Estimates for ideal, clean interfaces

{"compound": "V2C(010)/KPrTe2(10-14) interface", "method": "estimated r2SCAN+rVV10", "remark": "this method failed a lab check: work of separation", "work of separation [J/m²]": 1.78}
{"compound": "P4/mmm PdHg(110) on F-43m GaAs(110)", "method": "estimated r2SCAN+rVV10", "remark": "this method failed a lab check: work of separation", "work of separation [J/m²]": 1.05}
{"compound": "FePt(101)/Bi2Ru2O7(111) interface", "method": "estimated r2SCAN+rVV10", "work of separation [J/m²]": 1.87}
{"compound": "Fm-3m Au(110) on P63/mmc Tc(10-10)", "method": "estimated r2SCAN+rVV10", "work of separation [J/m²]": 3.27}
{"compound": "IrGe4(0001)/Cr3C(010) interface", "method": "estimated r2SCAN+rVV10", "work of separation [J/m²]": 4.25}
{"compound": "Pd13Te3(100)/Ca4P2O(001) interface", "method": "estimated r2SCAN+rVV10", "remark": "this method failed a lab check: work of separation", "work of separation [J/m²]": 1.99}
{"compound": "P63/mmc Ru(10-10) on P63/mmc ZrNi3(10-10)", "method": "estimated r2SCAN+rVV10", "work of separation [J/m²]": 5.88}
{"compound": "Pm-3m SrTl(110) on P42/mnm CrO2(101)", "method": "estimated r2SCAN+rVV10", "work of separation [J/m²]": 2.33}